These calculated values have been blurred a little, so none is exact

compound	case	theory	-1/-2 transition level relative to the CBM (downward) [eV]
wurtzite ZnO	nearest-neighbor pair of a vacant zinc site and magnesium replacing a zinc atom	approximate HSE06	1.31